Rough figures, taken from calculations and perturbed at random

{"formula": "HfO₂", "sg": "Pca2₁, No. 29", "case": "Y-Ta pair (Y(Hf)–Ta(Hf))", "xc": "approximate HSE06 hybrid DFT", "remark": "some electrons of Ta_Hf–Y_Hf(-3) may be the host's own; some electrons of Ta_Hf–Y_Hf(-4) may be the host's own", "transition level above valence band (-3/-4) [eV]": 5.54}
{"formula": "wurtzite AlN", "sg": "P6₃mc, No. 186", "case": "H-H pair (Hᵢ–Hᵢ)", "xc": "approximate HSE06 hybrid DFT", "transition level above valence band (0/-2) [eV]": 3.96}